# A fitted model's guesses for known or invented materials (not calculations)

ML-r²SCAN+rVV10, against HSE06's band edges predicts that phosphorus substituting for sulfur (P(S)) in tetragonal Cd2SiS4 [I-42m] has a deepest defect energy level (above the VBM or below the CBM, whichever is closer) of 1.6 eV.
ML-r²SCAN+rVV10, against HSE06's band edges gives interstitial lithium (Li(i)) in orthorhombic Mg2CdSeS2 [Cmc2_1] a deepest defect energy level (above the VBM or below the CBM, whichever is closer) of 0.33 eV.